Rough figures, taken from calculations and perturbed at random

Calculations on a nearest-neighbor Cd_Ga–Zn_Ga pair in gallium monophosphide with approximate HSE06 hybrid DFT yield a transition level above valence band (-1/-2) of 0.69 eV.

Calculations on a nearest-neighbor Vac_Zn–Vac_Zn pair in zinc monoxide with approximate HSE06 hybrid DFT (remark: the host may rearrange around v_Zn–v_Zn(0)) yield a binding energy (positive if they attract) (between neutral defects) of 1.29 eV.

Calculations on a nearest-neighbor Ti_Hf–Li_i pair in monoclinic hafnium(IV) oxide [P2_1/c, #14] with approximate HSE06 hybrid DFT yield a transition level below conduction band (+1/0) of 2.05 eV.

Calculations on Te_Si in elemental silicon with approximate HSE06 hybrid DFT yield a transition level above valence band (+2/+1) of 0.19 eV.

Calculations on a nearest-neighbor F_O–Ga_Ge pair in tetragonal germanium(IV) oxide with approximate HSE06 hybrid DFT yield a binding energy (positive if they attract) (between neutral defects) of 4.14 eV.

Calculations on a nearest-neighbor Al_Hf–Ti_Hf pair in monoclinic hafnium zirconate [Pc, #7] (an ordered alloy) with approximate HSE06 hybrid DFT (remark: Al_Hf–Ti_Hf can rearrange into a lower defect) yield a binding energy (positive if they attract) (Al_Hf(-1) + Ti_Hf(0) → Al_Hf–Ti_Hf(-1)) of -0.09 eV.

With approximate HSE06 hybrid DFT, we obtain for Ru migration by the interstitial mechanism in HfSiO4 [I41/amd] (zircon-type, charge +1, unpaired electrons: 1) (remark: If the spin changes on the way, to 3 unpaired electrons, the barrier in r2SCAN could be as low as 1.05 eV; If the spin changes on the way, to 3 unpaired electrons, the barrier in HSE06 could be as low as 1.08 eV) a migration barrier (along [0 0 1]) of 1.45 eV.

Calculations on As migration by the vacancy mechanism in SiC [F-43m] (3C, on Si's site, paired with a vacancy of Si, charge +1) with approximate HSE06 hybrid DFT (remark: In r2SCAN the search met a form with two or more host atoms on other elements' sites, 2.7 eV under the path's top; The program warned of excitonic_instability at the lowest form or on the highest hop, so an electronic state may not be the lowest; At the highest saddle the closed shell isn't the lowest electronic state; If the spin changes on the way, to 2 unpaired electrons, the barrier in r2SCAN could be as low as 5.59 eV; If the spin changes on the way, to 2 unpaired electrons, the barrier in HSE06 could be as low as 6.25 eV) yield a migration barrier (in all three dimensions) of 6.79 eV.

With approximate HSE06 hybrid DFT, we obtain for Ge on Zr's site in monoclinic ZrO2 [P21/c] a transition level above valence band (+1/0) of 0.63 eV.

Calculations on a vacancy of O next to a vacancy of O in α-SnO [P4/nmm] with approximate HSE06 hybrid DFT yield a binding energy (positive if they attract) (v_O(0) + v_O(+2) → v_O–v_O(+2)) of 0.42 eV.

Calculations on a nearest-neighbor As_Si–Vac_Ge pair in zinc-blende SiGe (an ordered alloy) with approximate HSE06 hybrid DFT (remark: As_Si–v_Ge(0) can rearrange into a lower defect; As_Si–v_Ge(-1) can rearrange into a lower defect) yield a transition level above valence band (0/-1) of 0.21 eV.

Calculations on a nearest-neighbor C_Al–La_Al pair in alpha-aluminum(III) oxide [R-3c, #167] with approximate HSE06 hybrid DFT yield a binding energy (positive if they attract) (C_Al(-1) + La_Al(0) → C_Al–La_Al(-1)) of 1.18 eV.

Calculations on Vac_As in cubic boron monoarsenide with approximate HSE06 hybrid DFT (remark: v_As(+1) can rearrange into a lower defect; v_As(0) can rearrange into a lower defect) yield a transition level above valence band (+1/0) of 1.1 eV.

Calculations on a nearest-neighbor Ga_As–Se_As pair in gallium monoarsenide with approximate HSE06 hybrid DFT yield a binding energy (positive if they attract) (Fermi level at the conduction band's bottom) of 0.93 eV.

With approximate r2SCAN meta-GGA, we obtain for In migration by the interstitial mechanism in Y3Al5O12 [Ia-3d] (garnet, charge +3) a migration barrier (in all three dimensions) of 1.16 eV.

With approximate HSE06 hybrid DFT, we obtain for As_i diffusion in bixbyite diindium trioxide (triply positive) a migration barrier (in all three dimensions) of 1.44 eV.